Machine-learning estimates, not calculations

* monoclinic HfO2 [P2_1/c], Hf(i)-Lu(Hf) complex: ML-HSE06 hybrid DFT complex binding energy for Lu(Hf)⁻ + Hf(i)⁻ → (Lu(Hf)-Hf(i))²⁻ (isolated defects minus complex) 0.12 eV
* zinc-blende GaP [F-43m], Zr(Ga)-Mg(Ga) complex: ML-HSE06 hybrid DFT complex binding energy for Mg(Ga)⁻ + Zr(Ga)⁰ → (Mg(Ga)-Zr(Ga))⁻ (isolated defects minus complex) 0.1 eV
* 2H-MoS2, Co(i)-As(S) complex: ML-HSE06 hybrid DFT complex binding energy for neutral pair from neutral constituents (isolated defects minus complex) 1.47 eV
* 3C-SiC [F-43m], Be on Si's site next to interstitial F: ML-predicted HSE06 hybrid DFT (remark: shallow levels aren't counted) acceptor level (0/-) above Ev 1.4 eV
* alpha-Al2O3, Cu(i)-Al(O) complex: ML-estimated HSE06 hybrid DFT complex binding energy for Al(O)⁵⁺ + Cu(i)⁺ → (Al(O)-Cu(i))⁶⁺ (isolated defects minus complex) -0.93 eV
* ordered Hf0.5Zr0.5O2 [Pc], Li(Zr)-La(Zr) complex, ordered alloy structure: ML-predicted HSE06 hybrid DFT complex binding energy for La(Zr)⁰ + Li(Zr)⁺ → (La(Zr)-Li(Zr))⁺ (isolated defects minus complex) 1.32 eV
* A-type La2O3, H(i)-Mn(La) complex: ML-estimated HSE06 hybrid DFT (remark: shallow levels aren't counted) donor level (+/0) above Ev 2.36 eV
* cubic In2O3, Zr(In)-S(O) complex: ML-estimated HSE06 hybrid DFT complex binding energy for EF at midgap (isolated defects minus complex) -0.72 eV
* monoclinic O2Zr, Li(Zr)-Cu(Zr) complex: estimated HSE06 hybrid DFT (remark: shallow levels aren't counted) transition level (2-/4-) above Ev 2.13 eV
* MgO [Fm-3m], Be on Mg's site next to Hf on Mg's site: estimated HSE06 hybrid DFT complex binding energy for Be(Mg)⁰ + Hf(Mg)⁰ → (Be(Mg)-Hf(Mg))⁰ (isolated defects minus complex) 0.81 eV
* zinc-blende AsGa [F-43m], F(i)-P(Ga) complex: surrogate HSE06 hybrid DFT complex binding energy for EF at the VBM (isolated defects minus complex) 0.43 eV
* O2Ti [I4_1/amd], Mo(i) diffusion, anatase, doubly positive: surrogate HSE06 hybrid DFT migration barrier 1.58 eV
* cubic BN, Cl(i)-La(B) complex: estimated HSE06 hybrid DFT (remark: shallow levels aren't counted) donor level (+/0) above Ev 3.72 eV
* CTi [Fm-3m], carbon-vacancy-assisted migration of carbon-site indium, rock-salt: estimated r2SCAN meta-GGA migration barrier 5.55 eV
* hexagonal GaN, Cu(i)-Zr(Ga) complex: surrogate HSE06 hybrid DFT (remark: shallow levels aren't counted) triple donor level (3+/2+) below Ec 3.17 eV
* beta-N4Si3, Se(N)-Mg(Si) complex: estimated HSE06 hybrid DFT complex binding energy for neutral pair from neutral constituents (isolated defects minus complex) 5.7 eV
* HfO4Si [I4_1/amd], Se(i) diffusion, zircon-type, net charge 0: ML-r2SCAN meta-GGA migration barrier 0.35 eV
* cubic Sc2O3 [Ia-3], Cl on O's site next to Nb on Sc's site: estimated HSE06 hybrid DFT complex binding energy for neutral pair from neutral constituents (isolated defects minus complex) 0.82 eV
* cuprite (Cu2O), Sc(Cu)-P(O) complex: estimated HSE06 hybrid DFT complex binding energy for neutral pair from neutral constituents (isolated defects minus complex) 1.8 eV
* TeZn [F-43m], tellurium-vacancy-assisted migration of tellurium-site fluorine, zinc-blende, singly positive: estimated r2SCAN meta-GGA migration barrier 1.91 eV
* diamond cubic Si [Fd-3m], Cl(i)-Pt(Si) complex: surrogate HSE06 hybrid DFT complex binding energy for Pt(Si)⁻ + Cl(i)⁺ → (Pt(Si)-Cl(i))⁰ (isolated defects minus complex) 1.23 eV
* B4 OZn, Ti(Zn)-N(O) complex: ML-HSE06 hybrid DFT complex binding energy for N(O)⁻ + Ti(Zn)²⁺ → (N(O)-Ti(Zn))⁺ (isolated defects minus complex) 1.71 eV
* AlAs [F-43m], S(i) diffusion, zinc-blende, net charge 0: surrogate r2SCAN meta-GGA migration barrier 1.07 eV
* zinc-blende CdTe, O(Te)-Ca(Cd) complex: ML-predicted HSE06 hybrid DFT complex binding energy for EF at the CBM (isolated defects minus complex) 0.58 eV
* β-Ga2O3, N(i)-N(i) complex: ML-predicted HSE06 hybrid DFT complex binding energy for neutral pair from neutral constituents (isolated defects minus complex) 1.74 eV
* alpha-quartz O2Si [P3_221], vanadium in an interstitial position next to sodium in an interstitial position: estimated HSE06 hybrid DFT complex binding energy for EF at midgap (isolated defects minus complex) -0.92 eV
* cubic CeO2, P(O)-Al(Ce) complex: estimated HSE06 hybrid DFT complex binding energy for neutral pair from neutral constituents (isolated defects minus complex) 3.02 eV
* O3Y2 [Ia-3], oxygen-vacancy-assisted migration of oxygen-site phosphorus, bixbyite, singly positive: estimated r2SCAN meta-GGA migration barrier 1.78 eV
* zinc-blende InP, Se(P)-As(In) complex: ML-predicted HSE06 hybrid DFT complex binding energy for As(In)⁺ + Se(P)⁺ → (As(In)-Se(P))²⁺ (isolated defects minus complex) -0.3 eV
* wurtzite AlN [P63mc], C on N's site next to interstitial N: ML-HSE06 hybrid DFT (remark: shallow levels aren't counted) double acceptor level (-/2-) above Ev 3.74 eV
* InGaZnO4 [P2/m], W on Ga's site next to interstitial F, an ordered alloy: surrogate HSE06 hybrid DFT complex binding energy for W(Ga)²⁺ + F(i)⁻ → (W(Ga)-F(i))⁺ (isolated defects minus complex) 1.02 eV
* 2H-WSe2 [P63/mmc], interstitial Cl next to interstitial Co: estimated HSE06 hybrid DFT complex binding energy for neutral pair from neutral constituents (isolated defects minus complex) 0.72 eV